These calculated values have been blurred a little, so none is exact

Compound & Space group & System & Method & Remark & Result \\
\hline
2H-AlN & - & beryllium-germanium pair (Be_{Al}–Ge_{Al}) & approximate HSE & - & donor level (1+/0) below Ec 4.75 eV \\
monoclinic HfO₂ & - & carbon-yttrium pair (C_{O}–Y_{Hf}) & approximate HSE & - & transition level (2+/0) below Ec 2.48 eV \\
h-BN & P63/mmc & Al on B's site next to C on B's site & approximate HSE & some electrons of Al_B–C_B(-2) may be the host's own; the host may rearrange around Al_B–C_B(-2) & double acceptor level (1−/2−) below Ec 0.09 eV \\
wurtzite GaN & P6₃mc, hexagonal & arsenic-magnesium pair (As_{N}–Mg_{Ga}) & approximate HSE & As_N–Mg_Ga can rearrange into a lower defect & acceptor level (0/1−) below Ec 2.51 eV \\
α-quartz SiO₂ & - & arsenic-vacancy pair (As_{Si}–Vac_{O}) & approximate HSE & at or just beyond a band edge in HSE06 & double acceptor level (1−/2−) below Ec 0.17 eV \\
MgO & Fm-3m & Li on Mg's site next to Li on Mg's site & approximate HSE & - & acceptor level (0/1−) below Ec 5.95 eV \\
ZrHfO₄ & Pc, monoclinic & lanthanum-vacancy pair (La_{Hf}–Vac_{O}), ordered alloy & approximate HSE & - & triple acceptor level (2−/3−) below Ec 0.3 eV \\
4H-SiC & P6₃mc, hexagonal & magnesium-carbon pair (Mg_{Si}–Cᵢ) & approximate HSE & Mg_Si–C_i can rearrange into a lower defect & double acceptor level (1−/2−) below Ec 1.12 eV \\